Values estimated by a neural network for real and hypothetical materials (not first-principles results)

We ran ML-r2SCAN on Ca4CN3 (Pm) and found that its mean linear thermal expansion at 300 K is 13.2 ppm/K.
When the interface of In0.125Ga0.875As with GaAs0.375P0.625 (substrate: AlAs0.8125P0.1875(001)) is calculated with ML-HSE06 with spin–orbit coupling (remark: this method failed a lab check), the hole barrier from the first layer into the second is 0.28 eV.
When the interface of In0.4375Ga0.5625As with MgS (substrate: GaAs(001)) is calculated with ML-HSE06 with spin–orbit coupling (remark: this method failed a lab check), the hole barrier from the first layer into the second is 2.54 eV.
When HfZrNbFeO (P312) is calculated with ML-HSE06, the estimated band gap is 0.00 eV.
When C26H22CuN4O10 (P-1) is calculated with ML-r²SCAN+rVV10, the mean electron mass is 17.4 electron masses.
When CdRbAs (P4/nmm) (temperature: 300) is calculated with ML-r2SCAN, the mean lattice thermal conductivity with one isotope of each element at 300 K by the Boltzmann equation in r2SCAN is 1.58 W/(m K).
When a (11-20)-oriented surface of CsGeN (P6_3mc) is calculated with ML-r²SCAN+rVV10, the ionization potential is 1.98 eV.
We ran an ML model of a learned potential on amorphous Si20Sr17.1Ti3.7O48.5N10.7 and found that its density is 3.55 g/cm³.
When the neutral silver vacancy in PtAgPSe2 (Cmc2_1) (in the silver-rich limit) is calculated with ML-r2SCAN, the defect formation energy is 0.24 eV.
When amorphous Si13.6La10.3Al9Hf8.2O31.8N27.1 is calculated with ML-r²SCAN+rVV10 (remark: a learned potential made the glass), the formation energy is -2.46 eV/atom.
We ran ML-r2SCAN on In16Hg7S (Pmc21) and found that its resistivity at 300 K is 53 μΩ cm.
We ran ML-HSE06 with spin–orbit coupling on the interface of In0.3125Ga0.6875N with Al0.875Ga0.125N (substrate: Al0.0625Ga0.9375N(10−10)) (remark: this method failed a lab check) and found that its hole barrier from the first layer into the second is 0.89 eV.
We ran ML-r²SCAN+rVV10 on a (03-1)-oriented surface of Bi2In3Ti3LaBa3O18 (P-1) and found that its surface energy is 1.14 J/m².
When the (10-1) surface of BaTmO3 (P21/c) (from the bulk band edges) is calculated with ML-HSE06 (remark: 4f levels left out), the ionization potential is 5.54 eV.
When N on Se's site in CdZnSe2 (Pna21) is calculated with ML-r²SCAN+rVV10 with HSE06 band edges (remark: further charges may be stable), the transition level above valence band (0/-1) is 0.14 eV.
We ran ML-r²SCAN+rVV10 on the (101) surface of Rb2LiPS4 (Fddd) and found that its ionization potential is 4.62 eV.
When a Ti2Pd3/AlN (0001) stack is calculated with ML-r²SCAN with HSE06 band edges (remark: this method failed a lab check), the electron barrier is 2.88 eV.
We ran ML-r²SCAN+rVV10 on Zn2SiS2 (Imm2) and found that its energy of formation is -0.68 eV per atom.
When a (10-17)-oriented surface of BeZnSe2 (R3m) (from the bulk band edges) is calculated with ML-r²SCAN+rVV10, the ionization potential is 5.86 eV.
When Ta-terminated Ta2N (0001) with a Hf (0001) overlayer is calculated with ML-r²SCAN+rVV10 (remark: this method failed a lab check), the work of separation is 4.86 J/m².
We ran ML-r2SCAN on amorphous As66Zn34 oxide (remark: a learned potential made the glass) and found that its static dielectric constant is 9.7.
We ran ML-r2SCAN on N dissolved in Cu at 850 K and found that its free energy of segregation to grain boundaries is -0.57 eV.
When amorphous gallium-germanium-selenium-sulfur (39 at.% Ga, 5 at.% Ge, 37 at.% Se and 19 at.% S) is calculated with ML-r²SCAN+D3 (remark: a learned potential made the glass), the formation energy is -0.58 eV/atom.
We ran ML-r2SCAN on paired Nb-on-Ba and Ba-on-Nb antisites in Nb2Ba2O7 (Cmc2_1) (charge: 0) and found that its energy to exchange two nearby atoms is 4.06 eV.